Ba8As3NBr4 (R-3m, #166) by ML-r2SCAN+rVV10 -> electron band mass 0.53 m0